Estimates, from a fitted model

compound | ML-estimated E_g [electron-volts]
PdSbSi, 0.69
Ca3Si0.4Ge0.6O, 0.81
NdSmO3, 4.90
Cd0.82Zn0.18Se (R3m, no. 160), 1.79
NaYb0.6Pr0.4P2S6, 2.00
LuPSe3.4O0.6, 2.17
Si0.96Sm2Ag2Sn0.04Se6, 1.90
Sr0.05Ca0.95O2 (Pna2_1, no. 33), 5.11
Ca3Ga2Na12S12, 3.44
V0.1Ti0.9O2, 2.80
Hg3Te3SeO12, 3.36
BrCdInO2, 2.90
Cu0.02Be0.98O, 5.56
SnP0.4As1.6O4, 3.16
NaO12Ta3Y4, 3.00
In0.34Ga1.66HgSe4, 1.88
Br4CuGa, 3.47
La5Li3O10Zn, 4.77
Cr0.7Ga0.3Cl3, 2.60
GaHSe2, 3.04
NiGa2Se4, 1.17
Al0.92FeGa0.08O3, 2.39
KAg3O2, 1.75
Pc Sm4GeS7, 2.30
AsNa3S3Se2Te, 1.98
AsMnSe2, 1.43
Zn4As2Br3, 2.25
Ca6Cu7H26, 2.73
InTe0.9S0.1, 0.56
LiTe2Y, 1.91
Lu0.6Tm0.4PO4, 8.29
Ba8Pd2Te13, 0.57